Calculated results with some random noise added

Compound	Symmetry	Case	Functional	Remark	Result
sinoite (disilicon dinitride oxide)	-	vacancy on the O sublattice complexed with a N antisite on the O site (V_O–N_O)	approximate HSE06	-	(-1/-2) thermodynamic transition level above the valence band edge 6.02 eV
alpha-alumina	-	Zn at the Al position complexed with Ca at the Al position (Zn_Al–Ca_Al)	approximate HSE06	the host may rearrange around Ca_Al–Zn_Al(+2); the host may rearrange around Ca_Al–Zn_Al(+1)	(+2/+1) thermodynamic transition level above the valence band edge 0.23 eV
diamond cubic Si	Fd-3m	Te on Si's site	approximate HSE06	-	(+2/+1) thermodynamic transition level above the valence band edge 0.73 eV
m-hafnium oxide	-	S at the O position (S_O)	approximate HSE06	S_O(+8) may not be converged; the host may rearrange around S_O(+6); S_O(+6) may not be converged	(+8/+6) thermodynamic transition level above the valence band edge -0.07 eV
gallium nitride (GaN)	-	interstitial F atom complexed with Ca at the Ga position (F_i–Ca_Ga)	approximate HSE06	Ca_Ga–F_i can rearrange into a lower defect	(-1/-2) thermodynamic transition level above the valence band edge 1 eV
4H-silicon carbide	-	Sc at the Si position complexed with B at the C position (Sc_Si–B_C)	approximate HSE06	B_C–Sc_Si(+3) can rearrange into a lower defect; B_C–Sc_Si(+3) has rearranged away from the named sites; B_C–Sc_Si can rearrange into a lower defect	(+3/0) thermodynamic transition level above the valence band edge 0.28 eV